Rough figures, taken from calculations and perturbed at random

approximate HSE06 gives a complex of a C_N substitution and the N vacancy in cubic BN (remark: C_N–v_N can rearrange into a lower defect; v_N can rearrange into a lower defect) a stabilization energy of the pair in C_N(-1) + v_N(+1) → C_N–v_N(0) of 0.91 eV. approximate HSE06 gives N on O's site next to N on O's site in α-Al2O3 (R-3c) (remark: the host may rearrange around N_O–N_O(+3)) a transition level above valence band (+3/+2) of 0.69 eV. approximate HSE06 gives B on Si's site next to a vacancy of Si in zinc-blende SiGe (an ordered alloy) (remark: B_Si–v_Si can rearrange into a lower defect) a -1/-2 level below the conduction band minimum of 0.54 eV. approximate HSE06 predicts that Y on Zr's site next to a vacancy of O in monoclinic ZrO2 has a binding energy (positive if they attract) (Y_Zr(-1) + v_O(+1) → Y_Zr–v_O(0)) of 0.12 eV.